HgZn3Te4 [I-42m], (102) surface | ML-DFT (r2SCAN) | surface energy: 0.26 J/m²
In<sub>0.125</sub>Ga<sub>0.875</sub>As<sub>0.125</sub>P<sub>0.875</sub>–ZnMgS (Zn content 31.25%) heterointerface (substrate: InAs(001)) | ML-HSE06 with spin–orbit coupling (remark: this method failed a lab check) | hole barrier from the first layer into the second: 1.65 eV
AgScP<sub>2</sub>Se<sub>6</sub> [#163], N dopant on a Se site, in the growth that favours it most | ML-r²SCAN+rVV10 with HSE06 band edges (remark: further charges may be stable) | formation energy with Fermi level in mid gap: 1.34 eV
amorphous Mg60Al40 oxide | ML-hybrid DFT (HSE06) (remark: a learned potential made the glass) | estimated gap with tail states: 4.60 eV
amorphous Zr51Ge39Si10 oxide | ML-r²SCAN+rVV10 (remark: a learned potential made the glass) | Young's modulus: 96 GPa
Te<sub>3</sub>Se [#65] | ML-r²SCAN+rVV10 | energy of formation: 0.09 eV per atom
TiMnCoBi3O9 [P321] | ML-r²SCAN+U | hole mass: 5.5 m_e
Au9Sn [C2/m] | ML-DFT (r2SCAN) | resistivity at 300 K: 11.4 μΩ cm
SrSnO<sub>3</sub>–Sr<sub>0.5</sub>Pb<sub>0.5</sub>SnO<sub>3</sub> heterointerface (substrate: SrTiO<sub>3</sub>(001)) | an ML model of a dielectric-dependent hybrid with spin–orbit coupling (remark: this method failed a lab check) | hole barrier from the first layer into the second: -1.32 eV
Ba3Ca2Mg10Te15 [I-4], neutral Te vacancy, Te-rich | ML-hybrid DFT (HSE06) | defect formation energy: 3.50 eV
GaN with an a-Zn<sub>0.7</sub>Ta<sub>0.3</sub>O<sub>1.45</sub> overlayer | ML-r²SCAN with hybrid band edges (remark: a learned potential made the glass; this method failed a lab check) | electron barrier: 0.80 eV
K<sub>2</sub>Pr<sub>2</sub>GeO<sub>7</sub> [#189] | ML-hybrid DFT (HSE06) (remark: 4f levels left out) | estimated band gap: 4.57 eV
CaSb2O6 [P-31m], Si on Sb's site, in the growth that favours it most | ML-r²SCAN with HSE06 band edges (remark: further charges may be stable) | formation energy with Fermi level in mid gap: 2.19 eV
film of CuZn(110) on YTaO<sub>4</sub>(−111) | ML-r²SCAN+rVV10 with HSE06 band edges | electron barrier: 1.73 eV
Mo<sub>2</sub>Mn<sub>6</sub>C<sub>3</sub> [#164], (01-11) slab | ML-DFT (r2SCAN) | surface energy: 2.01 J/m²
Cs<sub>2</sub>Li<sub>2</sub>TeSe [#99] | ML-r²SCAN+rVV10 | energy of formation: -1.33 eV per atom
Rh [#194], dilute limit of Cu doping | ML-DFT (r2SCAN) | heat of solution from its element: 0.26 eV
CsLiBeS<sub>2</sub> [#119] | ML-DFT (r2SCAN) | mean electron mass: 0.51 electron masses
La in Co at 450 K | ML-DFT (r2SCAN) | free energy of segregation to grain boundaries: -1.98 eV
CeNiGe [#194] | ML-GW (G₀W₀@r²SCAN) | estimated band gap: 0.13 eV
CoSi<sub>2</sub>(111) contact to 1L-WSi<sub>2</sub>N<sub>4</sub> | ML-r²SCAN+rVV10 with HSE06 band edges (remark: this method failed a lab check) | electron barrier: 1.93 eV
BaRaTiSnO<sub>6</sub> [#216] | ML-PBE0 | electronic permittivity: 4.56
FrFe2Sb2 [I4/mmm] | ML-r²SCAN+rVV10 | bulk modulus: 31.3 GPa
KBiS<sub>2</sub> [#166] | ML-DFT (r2SCAN) | electronic permittivity by r2SCAN: 6.98